Learned estimates of DFT results for possibly hypothetical materials

Within ML-r2SCAN, InAl3P4 (P-43m) is found to have a strongest infrared line of 431 cm-1. Within ML-r2SCAN, MoCa3O6 (R-3, rhombohedral) is found to have a strongest infrared line of 418 cm-1.